According to ML-r²SCAN, AgCoSi (Pnma, no. 62) (remark: without LO-TO splitting) has a top zone-centre optical mode of 411 cm-1.
According to ML-r²SCAN, zinc metavanadate (ZnV2O6) (C2/c, no. 15) (remark: without LO-TO splitting) has a top zone-centre optical mode of 994 cm-1.
According to ML-PBE0, Er4KO24Si2TlW4 (C2, no. 5) (remark: without LO-TO splitting) has a top zone-centre optical mode of 1052 cm-1.
According to ML-r²SCAN, CrLiO8PaPd (P21, no. 4) (remark: without LO-TO splitting) has a top zone-centre optical mode of 864 cm-1.
At the ML-r²SCAN level, Ca7SiN6 (Ibam) (remark: without LO-TO splitting) shows a top zone-centre optical mode of 777 cm-1.
According to ML-r²SCAN+U, Ba4MnRuO8 (Cmmm) (remark: without LO-TO splitting) has a top zone-centre optical mode of 666 cm-1.
At the ML-r²SCAN level, Ca3IrLu4O10 (R3, no. 146) (remark: without LO-TO splitting) shows a top zone-centre optical mode of 631 cm-1.
At the ML-r²SCAN level, Bi2S4Zn (C2/m, no. 12) (remark: without LO-TO splitting) shows a top zone-centre optical mode of 316 cm-1.
According to ML-r²SCANh, AgSe2Y (I41md, no. 109) (remark: without LO-TO splitting) has a top zone-centre optical mode of 196 cm-1.
According to ML-r²SCAN, LaP3O9·3H2O (P-6) (remark: without LO-TO splitting) has a top zone-centre optical mode of 3775 cm-1.
According to ML-r²SCAN+rVV10, BiLiSr4Te3 (P-1, no. 2) (remark: without LO-TO splitting) has a top zone-centre optical mode of 275 cm-1.
According to ML-r²SCAN, Mg2N2Zn (P63/m, no. 176) (remark: without LO-TO splitting) has a top zone-centre optical mode of 662 cm-1.
At the ML-r²SCAN level, O5SSc4 (C2/m, no. 12) (remark: without LO-TO splitting) shows a top zone-centre optical mode of 649 cm-1.
According to ML-r²SCAN, NaNiC2 (Amm2) (remark: without LO-TO splitting) has a top zone-centre optical mode of 1771 cm-1.
According to ML-r²SCAN, F6Mg2Mn (P42/mnm, no. 136) (remark: without LO-TO splitting) has a top zone-centre optical mode of 542 cm-1.
According to ML-r²SCANh, BiNa2O21Sb7 (C2/m, no. 12) (remark: without LO-TO splitting) has a top zone-centre optical mode of 829 cm-1.
According to ML-r²SCAN+rVV10, ordered LiBr0.75Cl0.25 (Pmn21, no. 31) (remark: without LO-TO splitting) has a top zone-centre optical mode of 404 cm-1.
According to ML-r²SCAN+U, B3BaCrO7 (Cmme, no. 67) (remark: without LO-TO splitting) has a top zone-centre optical mode of 1202 cm-1.
According to ML-r²SCAN, Se33Ta12W (C2, no. 5) (remark: without LO-TO splitting) has a top zone-centre optical mode of 291 cm-1.
At the ML-HSEsol level, Fe2ScSe8Sn3Sr (P1, no. 1) (remark: without LO-TO splitting) shows a top zone-centre optical mode of 265 cm-1.
According to ML-r²SCAN+rVV10, ordered Zn0.75Hg0.25O (P-43m, no. 215) (remark: without LO-TO splitting) has a top zone-centre optical mode of 529 cm-1.
At the ML-r²SCAN level, AlB4C4Li (Cmce, no. 64) (remark: without LO-TO splitting) shows a top zone-centre optical mode of 1256 cm-1.
At the ML-r²SCAN level, calcium sulfate (CaSO4) (P4/nbm, no. 125) (remark: without LO-TO splitting) shows a top zone-centre optical mode of 1173 cm-1.
At the ML-r²SCAN+rVV10 level, Sn4Te5Zn (R-3m, no. 166) (remark: without LO-TO splitting) shows a top zone-centre optical mode of 147 cm-1.
According to ML-r²SCAN, Rb2HfH6 (Ama2) (remark: without LO-TO splitting) has a top zone-centre optical mode of 1691 cm-1.
According to ML-r²SCAN+rVV10, I6PbTl4 (Pbam, no. 55) (remark: without LO-TO splitting) has a top zone-centre optical mode of 118 cm-1.
At the ML-r²SCAN level, Pd3Ti (P63/mmc, no. 194) (remark: without LO-TO splitting) shows a top zone-centre optical mode of 231 cm-1.
According to ML-r²SCAN, Ba3GeNi8O12 (P21/c, no. 14) (remark: without LO-TO splitting) has a top zone-centre optical mode of 704 cm-1.
At the ML-r²SCAN level, Cs3KO6Se2 (P-3m1, no. 164) (remark: without LO-TO splitting) shows a top zone-centre optical mode of 814 cm-1.
At the ML-r²SCAN+U level, In2K2Na2Ni6O13 (Cm, no. 8) (remark: without LO-TO splitting) shows a top zone-centre optical mode of 630 cm-1.
According to ML-B3LYP, NiSe6Sr3Zr (R3m, no. 160) (remark: without LO-TO splitting) has a top zone-centre optical mode of 240 cm-1.
At the ML-r²SCAN+rVV10 level, K6Ba4Hf2Te2Se9 (P21) (remark: without LO-TO splitting) shows a top zone-centre optical mode of 235 cm-1.